Estimates for ideal, clean interfaces

estimated r2SCAN+rVV10 predicts that Sr(001) on Ca-ended CaZrO3(010) (orthorhombic perovskite structure) (remark: this method failed a lab check: a work of adhesion's change between two substrates) has a separation work of 0.87 J/m².
estimated r2SCAN+rVV10 predicts that I4/mcm W5Si3(100) on P3121 BeF2(10-10) (remark: this method failed a lab check: work of separation) has an ideal work of separation (W_sep) of 0.96 J/m².
estimated r2SCAN+rVV10 predicts that Pnma FeB(210) on top of Cmcm YGe₃(010) has an ideal work of separation (W_sep) of 2.8 J/m².
estimated r2SCAN+rVV10 predicts that F4̄3m CuCl(110) on top of I4₁/a BaMoO₄(101) has an ideal work of separation (W_sep) of 0.27 J/m².